Machine-learning estimates for known or invented materials.

[ML-HSE06 + SOC] InAlN (31.25% In)/AlGaN (87.5% Al) interface, coherently strained to (0001)-oriented Al0.5Ga0.5N (remark: this method failed a lab check): VBO (In0.3125Al0.6875N − Al0.875Ga0.125N) = 0.64 eV
[ML-HSE06 + SOC] Si0.09375Ge0.90625/Si on In0.125Al0.8125Ga0.0625As0.0625P0.9375(001) (remark: this method failed a lab check): VBO (Si0.09375Ge0.90625 − Si) = 0.82 eV
[ML-HSE06 + SOC] Zn0.4375Cd0.5625S0.25Te0.75/GaAsSb (25% Sb) interface, coherently strained to (110)-oriented CdSe (remark: this method failed a lab check): VBO (Zn0.4375Cd0.5625S0.25Te0.75 − GaAs0.75Sb0.25) = -0.65 eV
[ML-HSE06 + SOC] InAlAs (25% In)/GaSb interface, coherently strained to (001)-oriented GaSb (remark: this method failed a lab check): VBO (In0.25Al0.75As − GaSb) = -0.75 eV